Approximate values from a learned model for possibly hypothetical materials (not calculations).

We ran an ML model of a dielectric-dependent hybrid+SOC on a lead titanate/bismuth scandate heterostructure, coherently strained to (001)-oriented KNbO3 (remark: this method failed a lab check) and found that its hole barrier from the first layer into the second is 0.21 eV.

When PbTiO3/KTa0.75Nb0.25O3 on LaScO3(001) is calculated with an ML model of a dielectric-dependent hybrid+SOC (remark: this method failed a lab check), the hole barrier from the first layer into the second is 0.98 eV.

When a β-AlInxGa1−xO3 (x = 0.25)/β-AlGaO3 heterostructure, coherently strained to (010)-oriented β-AlGaO3 is calculated with an ML model of a dielectric-dependent hybrid+SOC (remark: this method failed a lab check), the hole barrier from the first layer into the second is -0.04 eV.

We ran an ML model of a dielectric-dependent hybrid+SOC on a Ba0.5Pb0.5Ti0.5Ge0.5O3/strontium hafnate heterostructure, coherently strained to (001)-oriented BaSn0.5Ge0.5O3 (remark: this method failed a lab check) and found that its hole barrier from the first layer into the second is 1.04 eV.

We ran an ML model of a dielectric-dependent hybrid+SOC on a K0.5Na0.5Nb0.75Sb0.25O3/calcium stannate heterostructure, coherently strained to (001)-oriented AgTaO3 (remark: this method failed a lab check) and found that its hole barrier from the first layer into the second is 0.51 eV.

When β-Al0.75Ga1.25O3/β-Al1.25Ga0.75O3 on β-Al0.75In0.25GaO3(−201) is calculated with an ML model of a dielectric-dependent hybrid+SOC (remark: this method failed a lab check), the hole barrier from the first layer into the second is 0.17 eV.

We ran an ML model of a dielectric-dependent hybrid+SOC on a SrxCa1−xSnO3 (x = 0.5)/KxAg1−xTaO3 (x = 0.5) heterostructure, coherently strained to (001)-oriented SrTiO3 (remark: this method failed a lab check) and found that its hole barrier from the first layer into the second is -0.94 eV.

We ran an ML model of a dielectric-dependent hybrid+SOC on a β-(InxGa1−x)2O3 (x = 0.25)/β-(AlxGa1−x)2O3 (x = 0.25) heterostructure, coherently strained to (001)-oriented β-AlIn0.25Ga0.75O3 (remark: this method failed a lab check) and found that its hole barrier from the first layer into the second is 0.13 eV.

We ran an ML model of a dielectric-dependent hybrid+SOC on a potassium tantalate/PbHfxTi1−xO3 (x = 0.75) heterostructure, coherently strained to (001)-oriented SrTiO3 (remark: this method failed a lab check) and found that its hole barrier from the first layer into the second is -1.21 eV.

We ran an ML model of a dielectric-dependent hybrid+SOC on a silver niobate/potassium tantalate heterostructure, coherently strained to (001)-oriented SrTiO3 (remark: this method failed a lab check) and found that its hole barrier from the first layer into the second is 1.06 eV.

When a BaHfxSn1−xO3 (x = 0.5)/LaAlxLu1−xO3 (x = 0.25) heterostructure, coherently strained to (001)-oriented SrSnO3 is calculated with an ML model of a dielectric-dependent hybrid+SOC (remark: this method failed a lab check), the hole barrier from the first layer into the second is -1.00 eV.

We ran an ML model of a dielectric-dependent hybrid+SOC on a β-(InxGa1−x)2O3 (x = 0.125)/β-(AlxGa1−x)2O3 (x = 0.375) heterostructure, coherently strained to (001)-oriented β-In0.5Ga1.5O3 (remark: this method failed a lab check) and found that its hole barrier from the first layer into the second is 0.01 eV.

When NaTaO3/Ba0.5Pb0.5TiO3 on Ca0.5Pb0.5TiO3(001) is calculated with an ML model of a dielectric-dependent hybrid+SOC (remark: this method failed a lab check), the hole barrier from the first layer into the second is -1.42 eV.

When a SrZrxSn1−xO3 (x = 0.5)/KTaxNb1−xO3 (x = 0.25) heterostructure, coherently strained to (001)-oriented SrTiO3 is calculated with an ML model of a dielectric-dependent hybrid+SOC (remark: this method failed a lab check), the hole barrier from the first layer into the second is -0.48 eV.

We ran an ML model of a dielectric-dependent hybrid+SOC on a barium stannate/CaSnxGe1−xO3 (x = 0.5) heterostructure, coherently strained to (001)-oriented GdScO3 (remark: this method failed a lab check) and found that its hole barrier from the first layer into the second is -0.16 eV.

When Y0.5Bi0.5GaO3/PbTiO3 on KTa0.75Nb0.25O3(001) is calculated with an ML model of a dielectric-dependent hybrid+SOC (remark: this method failed a lab check), the hole barrier from the first layer into the second is -0.30 eV.

We ran an ML model of a dielectric-dependent hybrid+SOC on a Ba0.5Ca0.5Zr0.5Hf0.5O3/potassium tantalate heterostructure, coherently strained to (001)-oriented LaGaO3 (remark: this method failed a lab check) and found that its hole barrier from the first layer into the second is -0.02 eV.

When β-Al1.25In0.25Ga0.5O3/β-Al0.75In0.25GaO3 on β-Al0.75Ga1.25O3(001) is calculated with an ML model of a dielectric-dependent hybrid+SOC (remark: this method failed a lab check), the hole barrier from the first layer into the second is -0.19 eV.

We ran an ML model of a dielectric-dependent hybrid+SOC on β-AlYO3/β-AlIn0.5Ga0.5O3 on β-AlGaO3(010) (remark: this method failed a lab check) and found that its hole barrier from the first layer into the second is 0.03 eV.

We ran an ML model of a dielectric-dependent hybrid+SOC on a β-Al1.25In0.5Ga0.25O3/β-Al0.25In0.5Ga1.25O3 heterostructure, coherently strained to (010)-oriented β-Al1.25In0.5Ga0.25O3 (remark: this method failed a lab check) and found that its hole barrier from the first layer into the second is -0.29 eV.

When a sodium tantalate/sodium niobate heterostructure, coherently strained to (001)-oriented KTaO3 is calculated with an ML model of a dielectric-dependent hybrid+SOC (remark: this method failed a lab check), the hole barrier from the first layer into the second is -0.20 eV.

We ran an ML model of a dielectric-dependent hybrid+SOC on a strontium germanate/calcium zirconate heterostructure, coherently strained to (001)-oriented La0.5Y0.5ScO3 (remark: this method failed a lab check) and found that its hole barrier from the first layer into the second is 0.54 eV.

When a BiGaO3/barium titanate heterostructure, coherently strained to (001)-oriented PrScO3 is calculated with an ML model of a dielectric-dependent hybrid+SOC (remark: this method failed a lab check), the hole barrier from the first layer into the second is 0.58 eV.

When a PbZrxTi1−xO3 (x = 0.25)/lanthanum indate heterostructure, coherently strained to (001)-oriented GdScO3 is calculated with an ML model of a dielectric-dependent hybrid+SOC (remark: this method failed a lab check), the hole barrier from the first layer into the second is 0.82 eV.

When an AgTaxNb1−xO3 (x = 0.25)/LaAlxY1−xO3 (x = 0.75) heterostructure, coherently strained to (001)-oriented KNbO3 is calculated with an ML model of a dielectric-dependent hybrid+SOC (remark: this method failed a lab check), the hole barrier from the first layer into the second is 0.73 eV.

We ran an ML model of a dielectric-dependent hybrid+SOC on a Sr0.5Pb0.5Zr0.75Hf0.25O3/Sr0.5Pb0.5Zr0.25Ti0.75O3 heterostructure, coherently strained to (001)-oriented KTa0.75Nb0.25O3 (remark: this method failed a lab check) and found that its hole barrier from the first layer into the second is 0.01 eV.

When a sodium niobate/NaTaxNb1−xO3 (x = 0.75) heterostructure, coherently strained to (001)-oriented NaTa0.75Nb0.25O3 is calculated with an ML model of a dielectric-dependent hybrid+SOC (remark: this method failed a lab check), the hole barrier from the first layer into the second is 0.13 eV.

When a K0.5Ag0.5Ta0.75Nb0.25O3/calcium stannate heterostructure, coherently strained to (001)-oriented Na0.5Ag0.5NbO3 is calculated with an ML model of a dielectric-dependent hybrid+SOC (remark: this method failed a lab check), the hole barrier from the first layer into the second is 1.06 eV.

When Ba0.5Sr0.5TiO3/KSbO3 on SrTiO3(001) is calculated with an ML model of a dielectric-dependent hybrid+SOC (remark: this method failed a lab check), the hole barrier from the first layer into the second is 0.74 eV.

When a PbTixGe1−xO3 (x = 0.25)/LaAlxSc1−xO3 (x = 0.5) heterostructure, coherently strained to (001)-oriented SrZr0.5Sn0.5O3 is calculated with an ML model of a dielectric-dependent hybrid+SOC (remark: this method failed a lab check), the hole barrier from the first layer into the second is 0.85 eV.

We ran an ML model of a dielectric-dependent hybrid+SOC on a sodium antimonate/LaAlxY1−xO3 (x = 0.75) heterostructure, coherently strained to (001)-oriented KTa0.75Sb0.25O3 (remark: this method failed a lab check) and found that its hole barrier from the first layer into the second is -0.60 eV.

We ran an ML model of a dielectric-dependent hybrid+SOC on La0.5Y0.5LuO3/La0.5Bi0.5In0.5Lu0.5O3 on BiGaO3(001) (remark: this method failed a lab check) and found that its hole barrier from the first layer into the second is -0.31 eV.